Estimated by a model fitted to DFT

When CaCN2(01-12) [R-3m] covered by BaWO4(001) [I41/a] is calculated with ML-predicted r²SCAN+rVV10, the work of separation is 0.68 J/m².

We ran ML-predicted r²SCAN+rVV10 on AgI(100) [F-43m] covered by PdS(001) [P42/m] and found that its work of separation is 0.6 J/m².

When Ca(110) [Fm-3m] covered by SrSn(001) [Cmcm] is calculated with ML-predicted r²SCAN+rVV10, the work of separation is 1.12 J/m².

When La2O2S(0001) [P-3m1] covered by LaOCl(001) [P4/nmm] is calculated with ML-predicted r²SCAN+rVV10, the work of separation is 0.36 J/m².

We ran ML-predicted r²SCAN+rVV10 on Cmcm ScSi(001) on Pbca HfO2(010) (remark: this method failed a lab check: work of separation) and found that its work of separation is 1.83 J/m².

When RuO2(100) [P42/mnm] covered by Pd13Te3(111) [Fd-3m] is calculated with ML-predicted r²SCAN+rVV10, the work of separation is 1.66 J/m².

We ran ML-predicted r²SCAN+rVV10 on Na(110) [Im-3m] covered by Mo2N(001) [I41/amd] and found that its work of separation is 1.21 J/m².

When NaCl(110) [Fm-3m] covered by Pb2ZrTiO6(110) [I4mm] [perovskite (100)] is calculated with ML-predicted r²SCAN+rVV10, the work of separation is 0.8 J/m².

We ran ML-predicted r²SCAN+rVV10 on Pm-3n V3Sn(100) on Pnma SrCaSn(100) (remark: this method failed a lab check: work of separation) and found that its work of separation is 1.67 J/m².

When P63/mmc Hf(10-11) on Pm-3m MgAu(100) is calculated with ML-predicted r²SCAN+rVV10, the work of separation is 3.4 J/m².

When P42/mnm V8N(100) on Immm RbO(001) is calculated with ML-predicted r²SCAN+rVV10 (remark: this method failed a lab check: work of separation), the work of separation is 0.52 J/m².

We ran ML-predicted r²SCAN+rVV10 on Pd(001) in contact with Nb2O5(110) (remark: this method failed a lab check: a work of adhesion's change between two substrates) and found that its work of separation is 1.17 J/m².

When Ir(100) [Fm-3m] covered by CuSe2(101) [Pnnm] is calculated with ML-predicted r²SCAN+rVV10, the work of separation is 2.89 J/m².

When YP(100) [Fm-3m] covered by ZrTe(11-20) [P-6m2] is calculated with ML-predicted r²SCAN+rVV10, the work of separation is 1.13 J/m².

When Tm(0001) [P63/mmc] covered by YPt2(111) [Fd-3m] is calculated with ML-predicted r²SCAN+rVV10, the work of separation is 3.89 J/m².

We ran ML-predicted r²SCAN+rVV10 on Fm-3m Ir2P(100) on I-42d ZnGeP2(100) (remark: this method failed a lab check: work of separation) and found that its work of separation is 3.65 J/m².